According to ML-r²SCAN, TmN (space group Fm-3m) has an isochoric specific heat at 298 K of 0.223 J/(g K).
At the ML-r²SCAN+rVV10 level, Cu2MgBeTe4 (space group I-42m) shows an isochoric specific heat at 298 K of 0.278 J/(g K).
According to ML-r²SCAN+rVV10, KLaSe₂ (space group R-3m) has an isochoric specific heat at 298 K of 0.289 J/(g K).
At the ML-r²SCAN level, Cs4IO5 (space group I-4) shows an isochoric specific heat at 298 K of 0.296 J/(g K).